Estimates, from a fitted model

For each compound: ML-estimated resistivity [μΩ cm]; ML-estimated coefficient of linear thermal expansion [10⁻⁶/K]; ML-estimated atomic volume [Å³/atom]; ML-estimated total thermal conductivity [W/mK]
I2Bi8Se is 163 18.6 35.1 0.47
CaCo0.624Ni1.0128Cu0.2532As2 is 60 16.5 16.90 14
W0.95Mo0.05C is 22.1 4.1 10.38 100
Hf0.07Nb0.93 is 31.1 7.7 18.34 27
Pd4NiHo is 20.6 11.8 16.25 37
DyGaGe is 54 14.4 20.2 16
PtCrO2 is 6.7 6.5 11.09 120
Dy5S3 is 86 12.1 23.5 11
Ce2Ni21Ge6 is 95 12.2 12.59 4.5
MnCe2GeC2 is 129 10.2 17.19 2.9
Rh0.98Ir0.1Ge is 125 12.1 14.77 8
Rb0.7K0.3EuFe4As4 is 260 20.5 20.1 2.3
Cd5Re3La2 is 90 10.4 22.0 7.1
P63/mmc Zr2SiC is 34.9 7.9 15.71 29
AsGeNb is 313 9.6 16.82 7.7
Ca5Li6Ge9 is 61 19.4 20.7 13
Sm26N8In9 (P4/mbm, No. 127) is 51 10.2 23.9 17
LaCo2B0.8Mn1.2 is 103 10.1 14.95 7.8
KAl0.99Sn0.01Ge is 331 22.4 26.2 3.4
Mn3SiC2 is 125 11.6 10.00 10
RbEuFe4P4 is 120 16.3 17.79 3.8
LaAl0.9Si1.1 is 50 11.6 22.5 3.5
TiSiSe is 60 12.5 16.48 18
CoNb3O6 is 137 7.9 11.34 3.1